Panel (b): In0.0975Si0.006Al1.8525Mo1.044 [I41/amd], room-temperature ML-estimated unit-cell parameter c 8.20 Å.

In Re3Te7Br7 (P31c, No. 159), ML-estimated lattice constant c is 11.99 Å.